Estimates for ideal, clean interfaces

Fm-3m NbN(100)/Pm-3m FeCo(110) by ML-predicted r²SCAN+rVV10 => W<sub>sep</sub> 2.83 J m⁻²
Fm-3m DyH2(111) on Cmcm ZrGe2(001) by ML-predicted r²SCAN+rVV10 => W<sub>sep</sub> 1.7 J m⁻²